## amorphous La78Si22 oxide
ML-r²SCAN+rVV10 results
remark: a learned potential made the glass
Young's modulus: 79 GPa

## P-3m1 MgBr2(0001) on I-4 Cu2ZnSnS4(100)
ML-r²SCAN+rVV10 with HSE06 band edges results
valence offset (film less substrate): -1.31 eV